| Compound | Theory | Remark | Valence-band offset (GaSb minus In0.125Ga0.875As0.5625P0.4375) [eV] |
|---|---|---|---|
| GaSb–In0.125Ga0.875As0.5625P0.4375 heterointerface grown on GaAs(001) | ML-HSE06 + spin-orbit coupling | this method failed a lab check | 1.3 |